Estimated by a model fitted to DFT

Compound & Space group & Case & Functional & Remark & Transition level above valence band (-1/-2) [eV] \\
\hline
monoclinic HfO2 & P21/c & Mn on Hf's site next to Re on Hf's site & surrogate HSE06 & shallow levels aren't counted & 4.17 \\